{"compound": "Ga2 V1 Zn1", "space_group": "I-4m2, No. 119", "method": "ML-r²SCAN", "resistivity times mean free path [×10⁻¹⁶ Ω m²]": 17}
{"compound": "Au1 Cu1 Mg4 Ni2", "space_group": "R-3m, No. 166", "method": "ML-r²SCAN", "resistivity times mean free path along worst axis [×10⁻¹⁶ Ω m²]": 10}
{"compound": "Br2 H2 La2 Sn1 Yb1", "space_group": "P-1, No. 2", "method": "ML-r2SCAN+rVV10", "highest phonon frequency [cm-1]": 1065}
{"compound": "Zr2AgGa", "space_group": "Pmma", "method": "ML-r²SCAN", "density [g/cm³]": 7.7}
{"compound": "Y3Rh3GeAs2", "space_group": "P-62m", "method": "ML-r²SCAN", "volume [Å³/atom]": 18}
{"compound": "Ba2 Ge2 Mn1 O7", "space_group": "P-421m, No. 113", "method": "ML-HSE", "electronic polarisability [Å³ per formula unit]": 19}
{"compound": "Au2 In2 Ni1 Pd1 Ti2", "space_group": "P-4m2, No. 115", "method": "ML-r²SCAN", "states at Fermi level [per eV per atom]": 0.55}
{"compound": "La1 N4 Ta1 Zn2", "space_group": "Pmn21, No. 31", "method": "ML-r²SCAN", "largest longitudinal d [pC/N]": 7}
{"compound": "Na2HfF6", "space_group": "R-3", "method": "ML-r2SCAN+rVV10 shifted to the HSE06 gap", "refractive index at long wavelengths": 1.44}
{"compound": "N1 Sc3 Sn1", "space_group": "P-4m2, No. 115", "method": "ML-r²SCAN", "interband ε2 (0.5 eV)": 27}
{"compound": "Ag3Sc3TiSe8", "space_group": "R-3m", "method": "ML-r2SCAN+rVV10 shifted to the HSE06 gap", "refractive index at 589 nm (across c)": 3.7}
{"compound": "Bi1 Mo2 Sb1", "space_group": "Imm2, No. 44", "method": "ML-r²SCAN", "permittivity at 633 nm (ε2)": 25}